Surrogate-model predictions

1. Fm-3m ThP(100) on Fm-3m NaI(100): ML-estimated r2SCAN+rVV10 (remark: this method failed a lab check: work of separation) work of separation W_sep 0.36 J/m²
2. rhombohedral NaYS2(0001)/tetragonal ThOS(001): ML-estimated r2SCAN+rVV10 work of separation W_sep 0.3 J/m²
3. cubic MgAg(111)/cubic LaRh2(111): ML-estimated r2SCAN+rVV10 work of separation W_sep 2.43 J/m²
4. cubic TiC(100)/rhombohedral NaHF2(11-20): ML-estimated r2SCAN+rVV10 (remark: this method failed a lab check: work of separation) work of separation W_sep 0.68 J/m²
5. tetragonal WSi2(001)/hexagonal YCo5(0001): ML-estimated r2SCAN+rVV10 work of separation W_sep 4.57 J/m²
6. cubic Li(100)/cubic SiC2N4(100): ML-estimated r2SCAN+rVV10 (remark: this method failed a lab check: work of separation) work of separation W_sep 1.92 J/m²
7. cubic Ti3AlN(100)/tetragonal Ta2B(211): ML-estimated r2SCAN+rVV10 work of separation W_sep 3.98 J/m²
8. cubic VIr3(110)/hexagonal HfB2(0001): ML-estimated r2SCAN+rVV10 work of separation W_sep 6.55 J/m²
9. cubic NdSe(100)/monoclinic Ga4GeO8(001): ML-estimated r2SCAN+rVV10 (remark: this method failed a lab check: work of separation) work of separation W_sep 1.93 J/m²
10. cubic Ti2C(100)/rhombohedral CuRhO2(01-12): ML-estimated r2SCAN+rVV10 (remark: this method failed a lab check: work of separation) work of separation W_sep 4.09 J/m²
11. cubic YIr2(110)/tetragonal CuGaS2(110): ML-estimated r2SCAN+rVV10 (remark: this method failed a lab check: work of separation) work of separation W_sep 2.31 J/m²
12. TiSi2(010) (Cmcm)/cubic SiGe(110): ML-estimated r2SCAN+rVV10 (remark: this method failed a lab check: work of separation) work of separation W_sep 2.47 J/m²